Machine-learning estimates, not calculations

Within ML-r²SCAN+rVV10, the PrOI (001) (P4/nmm)/RbCl (100) (Fm-3m) interface is found to have an ideal work of separation of 0.15 J/m^2.